Surrogate-model predictions

surrogate r2SCAN+rVV10 predicts that Pnma HfSi(001) on Cmcm VB(111) has a work of separation W_sep of 3.3 J/m2.

surrogate r2SCAN+rVV10 predicts that Immm CsS(101) on P2/c GdTaO4(001) has a work of separation W_sep of 0.31 J/m2.

surrogate r2SCAN+rVV10 gives the P6_3/mcm Ti5Si3 (10-11)/Im-3m Na (110) interface a work of separation W_sep of 1.15 J/m2.

surrogate r2SCAN+rVV10 gives the Fm-3m Ir (100)/P6/mmm YCu5 (10-10) interface a work of separation W_sep of 4.8 J/m2.

surrogate r2SCAN+rVV10 gives the P6_3/mmc Ti2InN (0001)/C2/m Zn2V2O7 (110) interface (remark: this method failed a lab check: work of separation) a work of separation W_sep of 4.49 J/m2.

surrogate r2SCAN+rVV10 predicts that the P4/mmm MnIr (110)/P2_1/m NbSe3 (10-1) interface has a work of separation W_sep of 1.68 J/m2.

surrogate r2SCAN+rVV10 gives I41md NbAs(101) on Im-3m Cs(100) a work of separation W_sep of 1.41 J/m2.

surrogate r2SCAN+rVV10 predicts that the Pm-3m TbHg (100)/Pm-3n V3Si (100) interface has a work of separation W_sep of 3.16 J/m2.

surrogate r2SCAN+rVV10 predicts that the Fm-3m Au (110)/I4_1/amd Mo2N (101) interface has a work of separation W_sep of 4.12 J/m2.

surrogate r2SCAN+rVV10 predicts that the I4/mcm W5Si3 (110)/R-3m NaHF2 (01-12) interface (remark: this method failed a lab check: work of separation) has a work of separation W_sep of 0.96 J/m2.

surrogate r2SCAN+rVV10 gives the Fm-3m Th (100)/P2_1/m TaSe3 (10-2) interface a work of separation W_sep of 2.83 J/m2.

surrogate r2SCAN+rVV10 predicts that the F-43m GaAs (100)/F-43m InP (100) interface has a work of separation W_sep of 2.37 J/m2.